A fitted model's guesses for materials that may not exist:

Task: estimate the ML-DFT (r2SCAN) result for amorphous Ga43Ge7Te50 (remark: a learned potential made the glass).
Answer: static dielectric constant 16.5

Q: What does ML-r²SCAN+rVV10 give for monoclinic Sr<sub>6</sub>Ge<sub>2</sub>NF (space group P2<sub>1</sub>/c, #14)?
A: The electron effective mass is 0.198 m_e.

Q: What does ML-DFT (r2SCAN) give for the (103) surface of ZrPd2Si2 (space group I4/mmm)?
A: The work function is 4.44 eV.

Task: estimate the ML-DFT (r2SCAN) result for the (210) face of orthorhombic TiPtAl intermetallic (space group Pnma, #62).
Answer: work function 4.42 eV